{"compound": "SrLa2HfO6", "space_group": "R3", "method": "ML-r2SCAN shifted to the HSE06 gap with spin–orbit coupling", "direct absorption onset at α = 1 μm⁻¹ [eV]": 5.66}